compound, space group, functional, m_dh* [mₑ]
tetragonal MgTiNi2Sb2, I-42d, ML-DFT-r2SCAN, 1.50
orthorhombic C4H5N3, Cmc21, ML-r2SCAN+rVV10, 9.0
Ca2ZnMoO6, R3, ML-DFT-r2SCAN, 6.9
RbCuP3WO12, P-1, ML-r2SCAN+U, 12.2
orthorhombic Na3LaGeO5, Pna21, ML-DFT-r2SCAN, 9.5
cubic Cs2RbYbCl6, Fm-3m, ML-r2SCAN+rVV10, 9.5
orthorhombic CsTl2ClF2, Pnnm, ML-r2SCAN+rVV10, 2.29
cubic Cs3TeF, Pm-3m, ML-r2SCAN+rVV10, 4.1
orthorhombic CsAg2TaS4, Ama2, ML-r2SCAN+rVV10, 2.28
monoclinic SrWF6, C2/m, ML-r2SCAN+U, 17.1
LaSc5Si4P2O22, Pc, ML-DFT-r2SCAN, 7.9
triclinic La4OsSi5O18, P1, ML-DFT-r2SCAN, 11.8